Estimates from a network trained on simulations for possibly hypothetical materials (not calculations).

ML-r2SCAN+U shifted to the HSE06 gap run on LiNiCl4 (No. 2) finished: theoretical maximum power conversion efficiency of a 0.5 μm thick solar cell from direct absorption = 29 %
ML-r2SCAN+rVV10 run on Fr2NaCuBi2 (No. 72) finished: electronic density of states N(EF) with SO coupling = 0.23 per eV per atom
ML-DFT-HSE06 run on Ba4Zn6Te5O5 (No. 85) finished: Δn = 0.15
ML-r2SCAN+U+rVV10 run on Al2ZnCd2In4F24 (No. 5) finished: transverse contraction ratio = 0.30
ML-r2SCAN+rVV10 shifted to the HSE06 gap run on C8H8NO9Mn (No. 2) finished: zero-frequency electronic birefringence Δn(0) = 0.4
ML-r2SCAN+rVV10 run on Sb2Te (No. 164) finished: phonon contribution to the Helmholtz free energy (T = 200 K) = -24 meV per atom
ML-DFT-r2SCAN run on Pr2Ga2Ni3Sb2Pd2 (P-62m) finished: ratio of absorption cross-section to particle volume for a small sphere suspended in water at wavelengths of 400 to 700 nm = 18 μm²/μm³
ML-DFT-r2SCAN run on ScNbRu2Bi2 (Pmn21), at 300 K finished: median heat-carrier speed = 2.2 km/s
ML-DFT-r2SCAN run on HfPt6Al5 (No. 65) finished: interband ε2 at 0.75 eV = 43
ML-DFT-r2SCAN run on BaRhAg (No. 62) finished: ε2 at 633 nm = 18
ML-DFT-r2SCAN run on MoB2O6 (P2221), at 300 K finished: 90% quantile of the κL-weighted phonon frequency distribution = 409 cm⁻¹
ML-r2SCAN shifted to the HSE06 gap run on LuTaO4 (P21/c) finished: energy at which direct absorption first reaches 1 per micrometre = 5.2 eV